At the ML-r2SCAN level, TbNi2Si2 (space group #139) shows an interband ε2 (5 eV) of 8.35.
According to ML-r²SCAN+rVV10, Sr2La3AuBi4 (space group P-4m2) has an interband ε2 (5 eV) of 7.90.
At the ML-r2SCAN level, MgTiInPd (space group F-43m) shows an interband ε2 (5 eV) of 9.2.
At the ML-r2SCAN level, Mg8In3Sn3Rh4 (space group #123) shows an interband ε2 (5 eV) of 6.06.
According to ML-r2SCAN, Ca2MgAu4Sb3 (space group #115) has an interband ε2 (5 eV) of 5.89.
According to ML-r2SCAN, Ca3Pt4Zn7 (space group #12) has an interband ε2 (5 eV) of 4.67.
At the ML-r2SCAN level, RaCa2BiAu4F14 (space group #189) shows an interband ε2 (5 eV) of 1.36.
At the ML-r²SCAN+rVV10 level, Mg2SrPd4Se3 (space group #162) shows an interband ε2 (5 eV) of 5.93.
At the ML-r2SCAN level, Nb2MoIr9 (space group #123) shows an interband ε2 (5 eV) of 11.4.
According to ML-r2SCAN, CaPt3Pd4 (space group P4/mmm) has an interband ε2 (5 eV) of 5.71.
According to ML-r²SCAN+rVV10, AgPtO4 (space group #12) has an interband ε2 (5 eV) of 4.29.
According to ML-r2SCAN, Fe3GaPd3Ge2 (space group #5) has an interband ε2 (5 eV) of 8.25.